Task: estimate the ML-r²SCAN with HSE06's shift result for glassy La$_{41.7}$Al$_{5.2}$O$_{18.6}$N$_{34.5}$ (remark: a learned potential made the glass; this method failed a lab check).
Answer: estimated Tauc gap energy E$_T$ 2.58 eV

Q: What does ML-r²SCAN with HSE06's shift give for a-S$_{0.41}$Te$_{0.35}$Ge$_{0.24}$ (remark: a learned potential made the glass; this method failed a lab check)?
A: The estimated Tauc gap energy E$_T$ is 1.01 eV.

Task: estimate the ML-r²SCAN with HSE06's shift result for amorphous Si49Mg40Zr11 oxide (remark: a learned potential made the glass; this method failed a lab check).
Answer: estimated Tauc gap energy E$_T$ 5.80 eV

Q: What does ML-r²SCAN with HSE06's shift give for amorphous silicon boron hafnium oxynitride (Si$_{0.87}$B$_{0.07}$Hf$_{0.06}$O$_{0.502}$N$_{0.975}$) (remark: a learned potential made the glass; this method failed a lab check)?
A: The estimated Tauc gap energy E$_T$ is 4.18 eV.

Task: estimate the ML-r²SCAN with HSE06's shift result for a-Ge$_{0.39}$Te$_{0.33}$In$_{0.18}$S$_{0.1}$ (remark: a learned potential made the glass; this method failed a lab check).
Answer: estimated Tauc gap energy E$_T$ 0.33 eV

Task: estimate the ML-r²SCAN with HSE06's shift result for amorphous zirconium hafnium oxynitride (Zr$_{0.81}$Hf$_{0.19}$O$_{1.825}$N$_{0.117}$) (remark: a learned potential made the glass; this method failed a lab check).
Answer: estimated Tauc gap energy E$_T$ 4.25 eV

Q: What does ML-r²SCAN with HSE06's shift give for a-Te$_{0.79}$Ge$_{0.14}$Ga$_{0.07}$ (remark: a learned potential made the glass; this method failed a lab check)?
A: The estimated Tauc gap energy E$_T$ is 0.62 eV.

Task: estimate the ML-r²SCAN with HSE06's shift result for a-Se$_{0.59}$Ga$_{0.36}$Ge$_{0.05}$ (remark: a learned potential made the glass; this method failed a lab check).
Answer: estimated Tauc gap energy E$_T$ 1.69 eV